Surrogate-model predictions

Crystal; Functional; Remark; Work of separation [J/m^2]
CrB-type NiB (010)/tetragonal Ti2N (111); surrogate r2SCAN+rVV10; -; 3.8
marcasite-type CuSe2 (101)/cubic NiMnSb (100); surrogate r2SCAN+rVV10; -; 2.1
cubic Fe (110)/hexagonal BaAgSb (0001); surrogate r2SCAN+rVV10; this method failed a lab check: work of separation; 0.8
hexagonal Tc (10-11)/fcc Cu (110); surrogate r2SCAN+rVV10; -; 3.9
orthorhombic Sr2Ta2O7 (010)/tetragonal K2HgO2 (001); surrogate r2SCAN+rVV10; -; 0.6
rock-salt HgPo (110)/cubic CsF (100); surrogate r2SCAN+rVV10; this method failed a lab check: work of separation; 0.3
cubic LaMg (111)/tetragonal Mo5Si3 (110); surrogate r2SCAN+rVV10; -; 2.6
Pm-3m Ti3AlC(100) on P63mc InN(11-20); surrogate r2SCAN+rVV10; this method failed a lab check: work of separation; 3.2
orthorhombic Ag3PS4 (100)/cubic InSb (100); surrogate r2SCAN+rVV10; -; 0.9
rhombohedral PdCoO2 (01-15)/cubic BaS (100); surrogate r2SCAN+rVV10; this method failed a lab check: work of separation; 1.1
tetragonal AgIn5Se8 (001)/monoclinic Ga2O3 (100); surrogate r2SCAN+rVV10; -; 0.3
hexagonal MoC (11-20)/bcc K (111); surrogate r2SCAN+rVV10; -; 1.1
WC-type MoP (0001)/bcc Cs (100); surrogate r2SCAN+rVV10; -; 1.5
cubic ZnSe (110)/cubic KBr (110); surrogate r2SCAN+rVV10; -; 0.3
Im-3m Fe(110) on Pa-3 RuTe2(100); surrogate r2SCAN+rVV10; this method failed a lab check: work of separation; 2
fcc Pd (100)/paraelectric BaAl2O4 (0001); surrogate r2SCAN+rVV10; this method failed a lab check: work of separation; 1.3
P42/mnm MgF2(100) on Fm-3m BaSe(100); surrogate r2SCAN+rVV10; -; 0.6
monoclinic HgCdO2 (11-1)/monoclinic BiO2 (11-1); surrogate r2SCAN+rVV10; -; 0.7
α-V3S (101)/hexagonal LaBr3 (10-10); surrogate r2SCAN+rVV10; this method failed a lab check: work of separation; 0.7
I-42d AgInS2(101) on I-42d MgSiAs2(101); surrogate r2SCAN+rVV10; -; 1.1
rhombohedral NaInS2 (10-14)/monoclinic Cu2GeS3 (010); surrogate r2SCAN+rVV10; -; 0.6
hexagonal ScB2 (11-20)/orthorhombic AlGaN2 (100) [wurtzite (11-20)]; surrogate r2SCAN+rVV10; this method failed a lab check: work of separation; 3
orthorhombic Cu2SnTe3 (010)/orthorhombic InVO4 (010); surrogate r2SCAN+rVV10; this method failed a lab check: work of separation; 0.8
tetragonal BaZrN2 (001)/rhombohedral KNdS2 (10-14); surrogate r2SCAN+rVV10; -; 1.1
Al(001) on Nb2C(0001) (anti-CdI2 structure); surrogate r2SCAN+rVV10; this method has passed no lab check, and failed one on pairs that react; 4.3
orthorhombic AuSn4 (110)/hexagonal Mo2GaC (10-12); surrogate r2SCAN+rVV10; -; 1.9
rock-salt TbTe (100)/tetragonal MnF2 (100); surrogate r2SCAN+rVV10; this method failed a lab check: work of separation; 1
cubic TiRu (111)/tetragonal CuMnAs (001); surrogate r2SCAN+rVV10; -; 3.9
tetragonal TiAl3 (001)/orthorhombic SrHfO3 (010); surrogate r2SCAN+rVV10; this method failed a lab check: work of separation; 1.6
hexagonal Sr (0001)/NaTl-type LiGa (110); surrogate r2SCAN+rVV10; -; 1.3
orthorhombic Cu2GeTe3 (010)/PuBr3-type DyCl3 (021); surrogate r2SCAN+rVV10; this method failed a lab check: work of separation; 0.1
tetragonal TaMoN (001)/rhombohedral PdCoO2 (0001); surrogate r2SCAN+rVV10; -; 3.5